Calculated results with some random noise added

| crystal | symmetry | system | functional | remark | result |
|---|---|---|---|---|---|
| α-quartz SiO2 | P3221 | Ge on Si's site next to S on O's site | approximate HSE06 | - | transition level above valence band (0/-1) 6.49 eV |
| diamond | - | Al on C's site next to S on C's site | approximate HSE06 | - | thermodynamic charge transition level (+1/0) from the valence band 4.21 eV |
| wurtzite AlN | P63mc | hafnium in place of one aluminum atom | approximate HSE06 | - | +1/0 level relative to the VBM 4.48 eV |
| polar orthorhombic HfO2 | - | Sr on Hf's site next to Ti on Hf's site | approximate HSE06 | - | transition level above valence band (-2/-3) 4.4 eV |
| wurtzite GaN | - | Ga vacancy beside C substituting for N | approximate HSE06 | C_N–v_Ga(+2) can rearrange into a lower defect; C_N–v_Ga(0) can rearrange into a lower defect; C_N–v_Ga can rearrange into a lower defect | transition level for +2/0 relative to the VBM 1.88 eV |
| ZB GaAs | - | B on Ga's site next to Se on As's site | approximate HSE06 | at or just beyond a band edge in HSE06 | (+1/0) level measured from the valence band maximum 1.19 eV |
| bulk 2H-WS2 | - | 1NN complex of substitutional Ta on the W site with the C-on-S substitution | approximate HSE06 | - | thermodynamic charge transition level (-1/-2) from the valence band 0.47 eV |
| monoclinic ZrO2 | - | O vacancy | approximate HSE06 | - | transition level for +1/0 relative to the VBM 4.15 eV |